Estimated by a model fitted to DFT

Within surrogate HSE06, Mg on Hf's site next to Sb on Zr's site in HfZrO4 [Pc] (an ordered alloy) is found to have an association energy for n-type limit, EF = Ec (positive means attraction) of -0.28 eV.
A complex of a substitutional scandium impurity at the aluminum site and chlorine in an interstitial position (Sc_Al–Clᵢ) in α-Al₂O₃ [R-3c, #167] was studied in ML-estimated HSE06, where its association energy for (Sc_Al–Clᵢ)⁻³ from Sc_Al⁻² + Clᵢ⁻¹ (positive means attraction) equals 0.58 eV.
In on Si's site next to interstitial N in 4H-SiC [P63mc] was studied in ML-predicted HSE06 (remark: shallow levels aren't counted), where its (+1/0) level relative to the valence band maximum equals 0.55 eV.
Within ML-predicted HSE06, a complex of a substitutional tellurium impurity at the oxygen site and a substitutional tungsten impurity at the hafnium site (Te_O–W_Hf) in monoclinic HfO₂ (remark: shallow levels aren't counted) is found to have a (-2/-3) level relative to the valence band maximum of 5.35 eV.
Mg on Al's site next to Sc on Al's site in wurtzite AlN [P63mc] was studied in ML-estimated HSE06, where its association energy for n-type limit, EF = Ec (positive means attraction) equals 0 eV.
A complex of lithium in an interstitial position and an oxygen interstitial (Liᵢ–Oᵢ) in baddeleyite (ZrO₂) was studied in surrogate HSE06, where its association energy for neutral defects (positive means attraction) equals 2.69 eV.
Within surrogate HSE06, Lu on Ga's site next to N on O's site in InGaZnO4 [P2/m] (an ordered alloy) is found to have an association energy for (Lu_Ga–N_O)⁺² from Lu_Ga⁰ + N_O⁺² (positive means attraction) of 0.25 eV.
Within ML-HSE06, Heᵢ migration in orthorhombic Si₂N₂O (q=-2) is found to have a migration barrier of 0.99 eV.
Within ML-estimated HSE06, In on Si's site next to O on Si's site in diamond cubic Si [Fd-3m] (remark: shallow levels aren't counted) is found to have a (+1/0) level relative to the valence band maximum of 0.67 eV.
A complex of a substitutional germanium impurity at the gallium site and carbon in an interstitial position (Ge_Ga–Cᵢ) in alpha-GaN was studied in ML-estimated HSE06 (remark: shallow levels aren't counted), where its (+1/0) level relative to the valence band maximum equals 2.32 eV.